Compound & Symmetry & Functional & Remark & Predicted least direct gap [eV] \\
\hline
triclinic RbHg$_2$Mg$_2$S$_2$F$_5$ & P$\bar{1}$ & ML-HSE06 & - & 3.71 \\
rhombohedral BaCa$_4$Se$_5$ & R$\bar{3}$m & ML-HSE06 & - & 3.43 \\
Mn9O8(OH)F & Cm & ML-HSE06+D3 & - & 2.55 \\
MnCs$_{2}$H$_{4}$ & I4/mmm, tetragonal & ML-HSE06 & - & 2.90 \\
KErNi6O8 & Pm-3 & ML-r2SCAN+U & 4f levels left out & 2.30 \\
GaTa3O9 & C2/c & ML-HSE06 & - & 5.08 \\
hexagonal Rb$_4$FeSi$_2$O$_7$ & P6$_3$/mmc & ML-HSE06 & - & 3.60 \\
monoclinic Cs$_3$Rb$_2$Sr$_2$Ta$_2$O$_8$F$_3$ & C2/m & ML-PBE0 & - & 6.09 \\
Hg2BiNiO6 & I4/m & ML-r2SCAN+U & - & 0.52 \\
rhombohedral Sr$_5$Mn$_4$CoAs$_2$S$_7$ & R$\bar{3}$m & ML-HSE06 & - & 1.64 \\
hexagonal K$_6$Cs$_3$GaSb$_4$ & P6$_3$/mmc & ML-HSE06 & - & 1.40 \\
triclinic Cs$_{12}$U$_3$Pd$_4$S$_6$O$_{12}$ & P$\bar{1}$ & ML-r2SCAN+rVV10 & - & 0.53 \\
trigonal CsInPH & P3m1 & ML-r2SCAN+rVV10 & - & 1.66 \\
monoclinic BeGa$_2$GeN$_4$ & C2 & ML-r2SCAN & - & 3.02 \\
KTcHgPbBr7 & C2/c & ML-HSE06 & - & 2.39 \\
orthorhombic La$_3$AsO$_7$ & Cmcm & ML-r2SCAN & - & 3.31 \\
Ga6W2Se7O7 & P-3m1 & ML-HSE06 & - & 1.39 \\
Rb2Ba2(O2)3 & I213 & ML-HSE06 & - & 4.20 \\
tetragonal YbClF & P4/nmm & ML-HSE06 & - & 3.12 \\
tetragonal Li$_6$MoN$_4$ & P4$_2$/nmc & ML-r2SCAN & - & 3.23 \\
rhombohedral Bi$_4$Sn$_3$O$_{12}$ & R$\bar{3}$ & ML-r2SCAN+U & - & 3.50 \\
monoclinic AlSb$_3$Se$_6$ & P2$_1$/m & ML-r2SCAN+rVV10 & - & 1.00 \\
triclinic Mg$_2$Al$_2$AsN$_5$ & P1 & ML-r2SCAN+rVV10 & - & 3.38 \\
orthorhombic BiIn$_3$S$_6$ & Pmna & ML-r2SCAN+rVV10 & - & 1.95 \\